Surrogate-model predictions

| Formula | System | Method | Remark | Result |
|---|---|---|---|---|
| monoclinic HfO2 | interstitial N next to one In atom in place of a host Hf atom | estimated HSE06 | shallow levels aren't counted | E_C − ε(+2/+1) 4.33 eV |
| wurtzite ZnO | P_O-Fe_i complex | ML-predicted HSE06 | shallow levels aren't counted | distance of the +1/0 level below the conduction band 0.51 eV |